Crystal & Symmetry & Case & Functional & Surface formation energy [J/m²] \\
\hline
Rb2Th(AsO4)2(1 1 -1) & P2_1/c & - & ML-r2SCAN+rVV10 & 0.63 \\
Cu3AsSe2S2(1 0 0) & Pmn2_1 & - & ML-r²SCAN & 0.29 \\
AcMg2Cu(1 1 1) & Cmcm & - & ML-r²SCAN & 0.90 \\
BeSi2Sb2(0 1 0) & C2 & - & ML-r2SCAN+rVV10 & 0.98 \\
Mg3CuGe(1 0 0) & Cmcm & - & ML-r²SCAN & 0.88 \\
Pr3RhGa2(1 0 3) & P4/mmm & - & ML-r²SCAN & 0.95 \\
YScAl4Si2 & C2/m & (010) surface & ML-r²SCAN & 1.22 \\
Na2Te2O7(1 0 0) & C2/c & - & ML-r²SCAN & 0.62 \\
BaPuTiO6(0 0 1) & Pnma & - & ML-r2SCAN+rVV10 & 0.75 \\
UMn4P2(2 1 0) & P4_2/mnm & - & ML-r²SCAN & 1.48 \\
Na2AgBe2F7 & P-421m & (101) surface & ML-r²SCAN & 0.43 \\
Ag8Hg3FeRu4O16 & Imm2 & (101) surface & ML-r²SCAN & 0.70 \\